Surrogate-model predictions

{"compound": "monoclinic HfO2", "system": "Cu at an interstitial site immediately neighbouring Ta on the Hf sublattice", "method": "estimated HSE06", "energy lowering upon pairing, Ta_Hf(0) + Cu_i(+1) → Ta_Hf–Cu_i(+1) [eV]": 0.34}
{"compound": "zinc-blende GaAs", "system": "F on As moving with a neighbouring V_As in charge state +1", "method": "ML-estimated HSE06", "activation energy for migration [eV]": 2.57}